Output of a DFT surrogate for materials that may not exist (not calculations)

compound	symmetry	case	method	result
Sm3AlS6	Cmc21	at 300 K	ML-r2SCAN+rVV10	k_L (no isotope scattering) 3.5 W m-1 K-1
AmBa2S6	P4_2/nmc, No. 137	temperature: 300	ML-r2SCAN+rVV10	r2SCAN-BTE orientationally averaged lattice thermal conductivity at 300 K in the isotopically pure limit 1.70 W m-1 K-1
Al2InN4Sc	R3m, No. 160	calculated at 300 K	ML-DFT-r2SCAN	k_L (no isotope scattering) 58 W m-1 K-1
Cd4P3Rb	P4/mmm, No. 123	-	ML-r2SCAN+rVV10	r2SCAN-BTE orientationally averaged lattice thermal conductivity at 300 K in the isotopically pure limit 1.31 W m-1 K-1
Mg6SiGe3S2O12	Cmmm	at 300 K	ML-DFT-r2SCAN	k_L (no isotope scattering) 13.8 W m-1 K-1
AgRbSe4	P2_12_12_1, No. 19	temperature: 300	ML-r2SCAN+rVV10	r2SCAN-BTE orientationally averaged lattice thermal conductivity at 300 K in the isotopically pure limit 0.44 W m-1 K-1
Cu2CdSnTe3Se	Cm	at 300 K	ML-r2SCAN+rVV10	k_L (no isotope scattering) 4.5 W m-1 K-1
Hg3I2	Fdd2, No. 43	calculated at 300 K	ML-r2SCAN+rVV10	k_L (no isotope scattering) 0.240 W m-1 K-1
Ac3B2La3Se12	P6_3/mmc, No. 194	calculated at 300 K	ML-DFT-r2SCAN	k_L (no isotope scattering) 0.73 W m-1 K-1
B4Ba2O5S5Sr2	P1, No. 1	calculated at 300 K	ML-DFT-r2SCAN	k_L (no isotope scattering) 1.07 W m-1 K-1
Hf2CrO6	P-1	at 300 K	ML-r2SCAN+rVV10	k_L (no isotope scattering) 13.1 W m-1 K-1
CsSe2Sm	R-3m, No. 166	calculated at 300 K	ML-r2SCAN+rVV10	k_L (no isotope scattering) 2.85 W m-1 K-1
Ba2NdO6Sb	R-3, No. 148	-	ML-DFT-r2SCAN	r2SCAN-BTE orientationally averaged lattice thermal conductivity at 300 K in the isotopically pure limit 1.35 W m-1 K-1
BrCaCsI3Na	Pmc2_1, No. 26	calculated at 300 K	ML-DFT-r2SCAN	k_L (no isotope scattering) 0.38 W m-1 K-1
BaBe2O2SrTe2	P3m1, No. 156	calculated at 300 K	ML-DFT-r2SCAN	k_L (no isotope scattering) 5.4 W m-1 K-1
AlHSiO4	P2/m	temperature: 300	ML-DFT-r2SCAN	r2SCAN-BTE orientationally averaged lattice thermal conductivity at 300 K in the isotopically pure limit 31.8 W m-1 K-1
O3Sr	Aea2, No. 41	calculated at 300 K	ML-DFT-r2SCAN	k_L (no isotope scattering) 2.27 W m-1 K-1
FrLaSe3Zn	Cmcm, No. 63	-	ML-r2SCAN+rVV10	r2SCAN-BTE orientationally averaged lattice thermal conductivity at 300 K in the isotopically pure limit 1.03 W m-1 K-1
Ac5La10Gd3Y6O36	C2	at 300 K	ML-DFT-r2SCAN	k_L (no isotope scattering) 5.2 W m-1 K-1
BrO5Sb	C2/c, No. 15	calculated at 300 K	ML-DFT-r2SCAN	k_L (no isotope scattering) 3.4 W m-1 K-1
NaTl9Te6	I4/m	at 300 K	ML-DFT-r2SCAN	k_L (no isotope scattering) 0.34 W m-1 K-1
Lu2CdO2Cl4	P-3m1	temperature: 300	ML-r2SCAN+D4	r2SCAN-BTE orientationally averaged lattice thermal conductivity at 300 K in the isotopically pure limit 6.7 W m-1 K-1
Dy4FNa5O16Ti4	I-4, No. 82	calculated at 300 K	ML-DFT-r2SCAN	k_L (no isotope scattering) 1.76 W m-1 K-1
Bi5O12Sc3	I-43m, No. 217	calculated at 300 K	ML-DFT-r2SCAN	k_L (no isotope scattering) 1.23 W m-1 K-1
MgO4SnZr	P3m1, No. 156	temperature: 300	ML-DFT-r2SCAN	r2SCAN-BTE orientationally averaged lattice thermal conductivity at 300 K in the isotopically pure limit 5.4 W m-1 K-1
NdTm3O6	P21/m	at 300 K	ML-DFT-r2SCAN	k_L (no isotope scattering) 6.7 W m-1 K-1
Sr6InSb(LaO3)6	P-1	at 300 K	ML-r2SCAN+U	k_L (no isotope scattering) 1.99 W m-1 K-1
KO3P	Cmm2, No. 35	-	ML-DFT-r2SCAN	r2SCAN-BTE orientationally averaged lattice thermal conductivity at 300 K in the isotopically pure limit 1.10 W m-1 K-1
IrSe4Ta	Fm-3, No. 202	calculated at 300 K	ML-r2SCAN+rVV10	k_L (no isotope scattering) 9.8 W m-1 K-1
Ag3AlGeHg3Se8	P2_1/m, No. 11	-	ML-r2SCAN+rVV10	r2SCAN-BTE orientationally averaged lattice thermal conductivity at 300 K in the isotopically pure limit 0.258 W m-1 K-1
Co6Ti2O13	R-3	-	ML-DFT-r2SCAN	r2SCAN-BTE orientationally averaged lattice thermal conductivity at 300 K in the isotopically pure limit 24.2 W m-1 K-1
BiInMgO6Zn	Pna2_1, No. 33	calculated at 300 K	ML-DFT-r2SCAN	k_L (no isotope scattering) 2.85 W m-1 K-1